Estimates, from a fitted model

Table. ML-estimated highest phonon frequency [meV].
GaCaO2: 80
CrEr2I2O11: 120
CoAgTe₂: 26
Al₁₁.₂₈Na₀.₇₂Se: 46
Rb₂YNaCl₆: 36
MnSc₂O₄: 81
Cs₂Sn₀.₉₆Te₀.₀₄Cl₆: 38
FeI₂.₂V₀.₈O₉: 110